Estimates for ideal, clean interfaces

We ran ML-estimated r²SCAN+rVV10 on a cubic KMgF₃(100)/tetragonal HgI₂(001) stack and found that its work of separation is 0.22 J/m².